# Neural-network predictions

According to ML-r²SCAN, BiAu10Ca (Pmmm) has an interband contribution to ε_2 at 0.75 eV of 54.

At the ML-r²SCAN level, Pb4Cu4Fe3 (I-42m) shows an interband contribution to ε_2 at 0.75 eV of 54.